Task: estimate the ML-r2SCAN meta-GGA result for NaGeB3 (0001) [R-3m].
Answer: ionization energy 3.27 eV